Estimates from a network trained on simulations for known or invented materials (not simulated directly)

When CdCl2H8N4S2Si2 [Pmn21, No. 31] is calculated with ML-r2SCAN+rVV10, the electron band mass is 0.49 m₀.